Surrogate-model predictions for materials that may not exist (not first-principles results):

Compound  Space group  Theory  G [GPa]
Ba₂Si₂Bi  P4/mbm, No. 127  ML-r2SCAN  22.2
Ti3WS8  R-3m  ML-r²SCAN+rVV10  23.2